Estimates, from a fitted model

# ML-estimated energy gap [eV]; ML-estimated melting point T_m [K]; ML-estimated thermal conductivity k [W/(m K)]; ML-estimated nanoindentation hardness [gigapascals]; ML-estimated formation enthalpy [eV per atom]
Mg$_{0.54}$Cd$_{0.46}$Ga$_{2}$O$_{4}$ = 4.27 1900 6.1 10.2 -2.3
Mo$_{0.95}$Ta$_{0.05}$WS$_{4}$ = 1.98 1600 62 6.1 -0.9
Sc$_{0.7}$Fe$_{0.3}$H$_{8}$N$_{3}$F$_{6}$ = 4.11 460 1.8 1.23 -1.5
CdAg$_{2}$SnSe$_{4}$ = 1.05 1100 0.8 1.25 -0.38
Si$_{1.96}$Ge$_{0.04}$CN$_{4}$ = 5.31 1400 13 10.8 -0.72
BiH$_{2}$PO$_{5}$ = 4.02 910 1.4 3.06 -1.7
Dy$_{0.95}$Tb$_{0.05}$FeO$_{3}$ = 2.08 2000 4.3 9.1 -2.9
Al0.57In0.43N = 3.11 2100 24 12.2 -0.9
NaIn$_{0.93}$Fe$_{0.07}$O$_{2}$ = 3.13 1800 4.8 4.18 -1.9
Li2CdGe0.96Si0.04Se4 (Pc) = 2.21 1000 1.8 1.87 -0.9
NiTeS$_{3}$ = 0.99 850 2.6 2.82 -0.24
CsLu$_{7}$S$_{10.9}$Br$_{0.1}$ (Cmce) = 2.07 1900 1.6 3.93 -2.2
Sr$_{3}$Cu$_{2}$(FO$_{2}$)$_{2}$ = 1.63 1600 2.9 5.5 -2.6
Sb1.9Cr0.1Te3 = 0.26 840 1.0 0.71 -0.13
NaDyTiO$_{4}$ = 3.97 1800 2.0 5.9 -3.3
Na$_{0.03}$Li$_{0.97}$Be$_{2}$BO$_{3}$F$_{2}$ = 8.73 1200 4.3 6.2 -3.1
BaSeF = 2.10 1300 1.5 2.03 -2.9
Pr$_{2}$Tl$_{4}$SnO$_{6}$ = 2.12 1200 0.9 2.83 -1.9
RbNaS$_{0.99}$O$_{0.01}$ = 3.14 1100 1.3 0.85 -1.3
Be$_{0.94}$Mn$_{0.06}$Se = 3.42 1900 18 4.09 -0.9
BaPNO$_{2}$ = 5.49 1600 3.1 5.9 -2.5
C$_{15.9}$N$_{0.1}$H$_{17}$ = 3.43 380 5.2 1.70 0.05
Si$_{0.9}$Sn$_{0.1}$ = 0.88 1300 22 8.1 -0.01
Cs0.95ScAg0.05Se2O6 (Pnma) = 4.61 1100 1.3 2.97 -2.0
LiGa0.79In0.21Te2 = 1.90 940 2.8 1.83 -0.70
CsCuTeF = 1.15 840 3.2 1.23 -1.4
Lu$_{0.4}$Dy$_{0.6}$VO$_{4}$ = 3.63 2000 6.6 6.9 -3.2
Fe$_{1.97}$Sn$_{0.03}$O$_{3}$ (C2/m) = 2.16 1700 9 8.2 -1.7
Ta$_{2}$K$_{3}$BiSe$_{11}$ = 1.42 960 0.54 1.26 -0.8
Ba$_{3}$GdInSe$_{6}$ = 2.33 1600 0.64 2.19 -1.9
K$_{0.8}$Rb$_{0.2}$LuS$_{2}$ = 3.98 1900 3.0 2.26 -2.1
BaZnGeS$_{4}$ = 3.55 1400 1.4 2.58 -1.3